These calculated values have been blurred a little, so none is exact.

Density functional theory with approximate r²SCAN puts the vacancy formation energy E_f for diffusion of the Pd_{Cu}-V_{Cu} complex in fcc Cu at 1.3 eV.
Note on diffusion of the Mg_{Pt}-V_{Pt} complex in fcc Pt: vacancy formation energy E_f with approximate r²SCAN is 0.28 eV.
Question: For diffusion of the Re_{Ir}-V_{Ir} complex in fcc Ir, what is the vacancy formation energy E_f in approximate r²SCAN? Answer: about 2.1 eV.
For diffusion of the In_{Pt}-V_{Pt} complex in fcc Pt, the vacancy formation energy E_f at the approximate r²SCAN level of theory is 0.53 eV.
Method: approximate r²SCAN; property: vacancy formation energy E_f; structure: diffusion of the Sn_{Ir}-V_{Ir} complex in fcc Ir; value: about 1.7 eV.
Approximate r²SCAN vacancy formation energy E_f for diffusion of the Ta_{W}-V_{W} complex in bcc W: 3.48 eV.
Modelling diffusion of the Ti_{Ag}-V_{Ag} complex in fcc Ag with approximate r²SCAN, one finds that the vacancy formation energy E_f is 0.65 eV.
Question: For diffusion of the Mo_{Ir}-V_{Ir} complex in fcc Ir, what is the vacancy formation energy E_f in approximate r²SCAN? Answer: 1.6 eV.
System: diffusion of the Re_{Pt}-V_{Pt} complex in fcc Pt; functional: approximate r²SCAN; vacancy formation energy E_f: 0.9 eV.
We report the approximate r²SCAN vacancy formation energy E_f for Ge migration by the vacancy mechanism in Al (Fm-3m, fcc, on Al's site, paired with a vacancy of Al) as about 1.22 eV.
